{"formula": "triclinic La7Nb3W4O30", "sg": "No. 2", "xc": "ML-r²SCAN shifted to the HSE06 gap", "onset of direct absorption at 10 per μm [eV]": 5.1}
{"formula": "orthorhombic K2Nb2O3Cl6", "sg": "No. 62", "xc": "ML-r²SCAN shifted to the HSE06 gap", "onset of direct absorption at 10 per μm [eV]": 4.3}
{"formula": "Ta2O5", "sg": "Pmma", "xc": "ML-r²SCAN shifted to the HSE06 gap", "onset of direct absorption at 10 per μm [eV]": 4.8}
{"formula": "rhombohedral LuAc2AlO6", "sg": "No. 148", "xc": "ML-r²SCAN shifted to the HSE06 gap", "onset of direct absorption at 10 per μm [eV]": 6.8}